ML-DFT-r2SCAN gives ScAl3P2RuO14 (P21/c) (remark: without LO-TO splitting) a top zone-centre optical mode of 1080 cm^-1. ML-r²SCAN+U gives ZnFeZr(AsO4)3 (R-3) (remark: without LO-TO splitting) a top zone-centre optical mode of 970 cm^-1. ML-DFT-r2SCAN gives Ru₂CaO₆ (P3̄1m, #162) (remark: without LO-TO splitting) a top zone-centre optical mode of 670 cm^-1. ML-r²SCAN+rVV10 predicts that Ga₂SeO (Cm, #8) (remark: without LO-TO splitting) has a top zone-centre optical mode of 562 cm^-1. ML-DFT-r2SCAN gives NiZn₂P₄SeO₁₆ (Pmn2₁, #31) (remark: without LO-TO splitting) a top zone-centre optical mode of 1261 cm^-1. ML-r²SCAN+U+rVV10 gives LiMoF7 (P213) (remark: without LO-TO splitting) a top zone-centre optical mode of 782 cm^-1. ML-PBEsol+U gives BiLu₂O₂ (I4/mmm, #139) (remark: without LO-TO splitting) a top zone-centre optical mode of 544 cm^-1. ML-DFT-r2SCAN gives Ti₃Hf₂H₁₀N₁₀ (C2/c, #15) (remark: without LO-TO splitting) a top zone-centre optical mode of 3400 cm^-1. ML-DFT-r2SCAN gives Cs18Al3In9Rh4Se32 (P1) (remark: without LO-TO splitting) a top zone-centre optical mode of 369 cm^-1. ML-DFT-r2SCAN predicts that Ga₂Pd₅Ca (Immm, #71) (remark: without LO-TO splitting) has a top zone-centre optical mode of 264 cm^-1. ML-HSEsol predicts that SnRb₂As₂ (Ibam, #72) (remark: without LO-TO splitting) has a top zone-centre optical mode of 238 cm^-1. ML-DFT-r2SCAN predicts that Co₁₄Nb₁₁SiB₁₄ (I4/mmm, #139) (remark: without LO-TO splitting) has a top zone-centre optical mode of 696 cm^-1. ML-r²SCAN+rVV10 gives ordered SiSe₀.₅S₁.₅ (Cm, #8) (remark: without LO-TO splitting) a top zone-centre optical mode of 600 cm^-1. ML-DFT-r2SCAN gives Ba₂HgO₃ (P4₃32, #212) (remark: without LO-TO splitting) a top zone-centre optical mode of 574 cm^-1. ML-r²SCAN+rVV10 predicts that antimony tritelluride (Sb₂Te₃) (Pm3̄n, #223) (remark: without LO-TO splitting) has a top zone-centre optical mode of 149 cm^-1. ML-DFT-r2SCAN predicts that NbMoNi14 (Imm2) (remark: without LO-TO splitting) has a top zone-centre optical mode of 322 cm^-1. ML-DFT-r2SCAN predicts that GaAuS₂ (Pmn2₁, #31) (remark: without LO-TO splitting) has a top zone-centre optical mode of 414 cm^-1. ML-DFT-HSE06 predicts that mullite-type Al₄Bi₂O₉ (remark: without LO-TO splitting) has a top zone-centre optical mode of 942 cm^-1. ML-DFT-r2SCAN gives Hf5Nb2Si15Rh6 (Cmmm) (remark: without LO-TO splitting) a top zone-centre optical mode of 448 cm^-1. ML-DFT-r2SCAN predicts that KCaI3 (R3c) (remark: without LO-TO splitting) has a top zone-centre optical mode of 186 cm^-1. ML-r²SCAN+rVV10 gives MoIr₂O₇ (P2₁/c, #14) (remark: without LO-TO splitting) a top zone-centre optical mode of 814 cm^-1. ML-HSEsol gives GaNaS₂ (I4̄2d, #122) (remark: without LO-TO splitting) a top zone-centre optical mode of 372 cm^-1. ML-DFT-r2SCAN predicts that ZnHgSeS (R32, #155) (remark: without LO-TO splitting) has a top zone-centre optical mode of 307 cm^-1. ML-DFT-r2SCAN gives Au₂PtCs₄ (I4̄2d, #122) (remark: without LO-TO splitting) a top zone-centre optical mode of 135 cm^-1.